Estimated by a model fitted to DFT

[ML-predicted r2SCAN+rVV10] CoPt(101)/hexagonal YSi2(11-20) interface: work of separation = 3.12 J/m²
[ML-predicted r2SCAN+rVV10] P63/mmc Co(10-10) on Pm-3m Ni3Si(100): work of separation = 4.59 J/m²
[ML-predicted r2SCAN+rVV10] Pm-3m TbHg(100) on Pnma ThS2(011) (remark: this method failed a lab check: work of separation): work of separation = 2.14 J/m²
[ML-predicted r2SCAN+rVV10] Ra(100)/Ba3GeO(010) interface (remark: this method failed a lab check: work of separation): work of separation = 0.69 J/m²